YZr4N [C2/c], (110) surface plane / ML-RPBE / Ead of O using RPBE -3.2 eV
Sc6Al2C [P-3m1], (01-14) surface plane / ML-r2SCAN / r2SCAN-calculated hydrogen adsorption energy ΔE_H -1.3 eV
Pd6PaSbTe [I4mm], (001) surface plane / ML-RPBE / ΔE_CO* (RPBE) -0.4 eV
LaAu2Sn3 [C2/m], (11-3) surface plane / ML-BEEF-vdW, on RPBE's structures / BEEF-vdW sulfur adsorption energy E_ads -1.2 eV
MoCo [P63mc], (21-30) surface plane / ML-RPBE / Ead of H using RPBE -0.7 eV
BaSi2 [Pnma], (210) surface plane / an ML model of the study of adsorption in HSE06 (starting from r2SCAN's structures) / hydrogen adsorption energy calculated with the HSE06 hybrid functional 0.3 eV
AlPd4Zn3 [Im-3m], (110) surface / ML-r2SCAN / r2SCAN-calculated oxygen adsorption energy ΔE_O -0.2 eV
W [P63/mmc], (0001) surface plane / ML-r2SCAN / H2O adsorption energy using the regularized-restored SCAN (r²SCAN) functional -0.7 eV
Hf3Pt8Al19 [P41], (100) surface plane / ML-RPBE / ΔE_H2O* (RPBE) -0.7 eV
Sn3Er8Bi5Te24 [Cm], (001) surface plane / ML-r2SCAN / CH3 adsorption energy using the regularized-restored SCAN (r²SCAN) functional 0.5 eV
Na2BiInCl6 [R3], (0001) surface plane / an ML model of the study of adsorption in HSE06+D4 (starting from r2SCAN+rVV10's structures) / HSE06-D4 adsorption energy of CO -0.2 eV
Ti3Ga7 [C2/m], (001) surface plane / ML-RPBE / Ead of C using RPBE 2.3 eV
Co2TaGa [P63/mmc], (20-21) surface / ML-BEEF-vdW, on RPBE's structures / BEEF-vdW hydrogen adsorption energy E_ads -0.7 eV
Rh5(GeO4)4 [P-1], (1-10) surface / ML-r2SCAN / r2SCAN-calculated fluorine adsorption energy ΔE_F 0.0 eV
MgCu5Au6 [P2/m], (110) surface plane / ML-RPBE / Ead of H using RPBE 0.1 eV
CsCd2AlTe4 [P3121], (12-32) surface plane / ML-r2SCAN / H2O adsorption energy using the regularized-restored SCAN (r²SCAN) functional -1.0 eV
Pt5Rh [Cmmm], (110) surface plane / ML-r2SCAN / r2SCAN-calculated hydrogen adsorption energy ΔE_H -0.6 eV
MgAg4Au4 [I4/mmm], (001) surface plane / ML-RPBE / ΔE_OOH* (RPBE) 4.0 eV
YMo4N5 [Pmma], (201) surface plane / ML-RPBE / ΔE_OH* (RPBE) -1.4 eV
Ca2MgN2 [I4/mmm], (001) surface plane / an ML model of the study of adsorption in HSE06+D4 (starting from r2SCAN's structures) / O* adsorption energy ΔE_ads (hybrid DFT, HSE06+D4) 0.3 eV
MgS [F-43m], (110) surface plane / an ML model of the study of adsorption in HSE06+D4 (starting from r2SCAN's structures) / HSE06-D4 adsorption energy of CO -0.5 eV
AgAsO [Pnma], (121) surface plane / ML-RPBE / Ead of N using RPBE 1.9 eV
Si2CO6 [Ima2], (100) surface plane / ML-RPBE / Ead of H using RPBE 0.3 eV
Ni9Sb5Pd6 [P3m1], (11-20) surface plane / ML-RPBE / Ead of H using RPBE -0.5 eV
Ir5NiBeZnAl4 [Imm2], (010) surface plane / ML-r2SCAN / NH3 adsorption energy using the regularized-restored SCAN (r²SCAN) functional -1.2 eV
TiRh2Pt [P4/mmm], (001) surface plane / ML-r2SCAN / r2SCAN-calculated oxygen adsorption energy ΔE_O -0.7 eV
Ga9La2BiAs6 [Imm2], (010) surface plane / ML-r2SCAN / OH adsorption energy using the regularized-restored SCAN (r²SCAN) functional -0.9 eV
Eu3Ga12FeCo5Cu6 [P4/mmm], (100) surface plane / ML-RPBE / Ead of C using RPBE 2.4 eV
Ac2MgRh [Fm-3m], (110) surface plane / ML-RPBE / ΔE_CO* (RPBE) -1.3 eV
Y5Ge3 [P63/mcm], (0001) surface plane / ML-r2SCAN / r2SCAN-calculated hydrogen adsorption energy ΔE_H -1.4 eV
Ti8MnVSi3 [Pnma], (101) surface plane / ML-RPBE / Ead of H using RPBE -1.1 eV
Rh4Au5 [I4/mmm], (301) surface / ML-r2SCAN / r2SCAN-calculated hydrogen adsorption energy ΔE_H -0.5 eV